Estimates, from a fitted model

Columns: ML-estimated index of refraction; ML-estimated melting temperature [kelvin]; ML-estimated formation enthalpy per atom [eV/atom]
NiSO3 1.86 1100 -1.3
BaF3K 1.41 1300 -3.7
Zr0.8Y0.2O1.893 (zirconium yttrium oxide) 2.13 2400 -3.8
Cr3AsSO10 1.87 1400 -1.9
RbNaTeO4 1.62 1100 -1.7
Cs3AlGe2S7 1.99 1000 -1.2
K2NaP5H10O19 1.48 660 -1.9
GeCdN2 2.42 1600 -0.13